* NbB₂ on β-Ga₂O₃(100): ML-r2SCAN with HSE06 band edges (remark: this method failed a lab check) electron injection barrier 0.28 eV
* Pt₂Ge on Si(001): ML-r2SCAN with HSE06 band edges (remark: this method failed a lab check) electron injection barrier 0.67 eV
* Hf₅Ge₃ on O-terminated diamond(111): ML-r2SCAN with HSE06 band edges (remark: this method failed a lab check) electron injection barrier 3.31 eV
* Fe3Pt on β-Ga2O3(001): ML-r2SCAN with HSE06 band edges (remark: this method failed a lab check) electron injection barrier 0.78 eV
* Gd3Si5 on ZnO(000-1): ML-r2SCAN with HSE06 band edges (remark: this method failed a lab check; 4f levels left out) electron injection barrier -0.20 eV
* Be5Au on ZnO(000-1): ML-r2SCAN with HSE06 band edges (remark: this method failed a lab check) electron injection barrier 0.05 eV
* Ca₅Au₂ on BeTe(110): ML-r2SCAN with HSE06 band edges (remark: this method failed a lab check) electron injection barrier 1.07 eV
* TiH₂ on AlN(101̄0): ML-r2SCAN with HSE06 band edges (remark: this method failed a lab check) electron injection barrier 2.35 eV
* WGe₂ on Si(001): ML-r2SCAN with HSE06 band edges (remark: this method failed a lab check) electron injection barrier 0.52 eV
* WIr₃ on O-terminated diamond(110): ML-r2SCAN with HSE06 band edges (remark: this method failed a lab check) electron injection barrier 3.52 eV
* Ti2Ga on Si(110), with segregated Li: ML-r2SCAN with HSE06 band edges (remark: this method failed a lab check) electron injection barrier 0.26 eV
* Sc₅Si₃ on β-Ga₂O₃(100): ML-r2SCAN with HSE06 band edges (remark: this method failed a lab check) electron injection barrier 0.03 eV
* TiB on InP(001): ML-r2SCAN with HSE06 band edges (remark: this method failed a lab check) electron injection barrier 0.33 eV
* YZn on Ge(001): ML-r2SCAN with HSE06 band edges (remark: this method failed a lab check) electron injection barrier 0.27 eV
* TaB2 on AlAs(001): ML-r2SCAN with HSE06 band edges (remark: this method failed a lab check) electron injection barrier 0.73 eV
* Re3B on AlP(001): ML-r2SCAN with HSE06 band edges (remark: this method failed a lab check) electron injection barrier 0.66 eV
* Ni₃B on Cd₂SeTe(001): ML-r2SCAN with HSE06 band edges (remark: this method failed a lab check) electron injection barrier 0.12 eV
* Zr₅Te₄ on Cd₂SeTe(001): ML-r2SCAN with HSE06 band edges (remark: this method failed a lab check) electron injection barrier -0.06 eV
* ErBi on BeTe(001): ML-r2SCAN with HSE06 band edges (remark: this method failed a lab check; 4f levels left out) electron injection barrier 1.53 eV
* CaGe₂ on Ga₂AsP(001): ML-r2SCAN with HSE06 band edges (remark: this method failed a lab check) electron injection barrier 0.86 eV
* ErZn₁₂ on β-Ga₂O₃(100): ML-r2SCAN with HSE06 band edges (remark: this method failed a lab check; 4f levels left out) electron injection barrier 0.21 eV
* AuIn₂ on β-Ga₂O₃(2̄01): ML-r2SCAN with HSE06 band edges (remark: this method failed a lab check) electron injection barrier 0.50 eV
* Ti₂Ga₃ on N-terminated diamond(110): ML-r2SCAN with HSE06 band edges (remark: this method failed a lab check) electron injection barrier 2.61 eV
* ReSi on InGaAs₂(001): ML-r2SCAN with HSE06 band edges (remark: this method failed a lab check) electron injection barrier -0.02 eV
* VN on diamond(001): ML-r2SCAN with HSE06 band edges (remark: this method failed a lab check) electron injection barrier 4.36 eV
* ScAu on Cd₂SeTe(001): ML-r2SCAN with HSE06 band edges (remark: this method failed a lab check) electron injection barrier -0.17 eV
* Y on AlN(0001̄): ML-r2SCAN with HSE06 band edges (remark: this method failed a lab check) electron injection barrier 1.98 eV
* YSb on Si(110): ML-r2SCAN with HSE06 band edges (remark: this method failed a lab check) electron injection barrier 0.55 eV
* Er₃Si₅ on AlGaN₂(0001): ML-r2SCAN with HSE06 band edges (remark: this method failed a lab check; 4f levels left out) electron injection barrier 1.46 eV
* V₂AlC on β-Ga₂O₃(010): ML-r2SCAN with HSE06 band edges (remark: this method failed a lab check) electron injection barrier 0.18 eV
* Au₂Ga on In₂AsP(110): ML-r2SCAN with HSE06 band edges (remark: this method failed a lab check) electron injection barrier 0.09 eV
* RhSn₂ on GaSb(001): ML-r2SCAN with HSE06 band edges (remark: this method failed a lab check) electron injection barrier 0.39 eV